Surrogate-model predictions

[ML-estimated HSE06] 4H-SiC, complex of substitutional F on the C site and Cr occupying one C site at nearest-neighbour separation: pair binding energy (Cr_C(+2) + F_C(+3) → Cr_C–F_C(+5)) = -1.38 eV
[surrogate r2SCAN] ZnSe in F-43m, interstitial S atoms carrying total charge -2, zinc-blende: diffusion barrier = 1.1 eV